{"compound": "sodium calcium thorium sulfide Na2CaThS4", "space_group": "P2/m, No. 10", "method": "ML-r²SCAN+rVV10", "effective mass of a hole (m*h) [m0]": 1.6}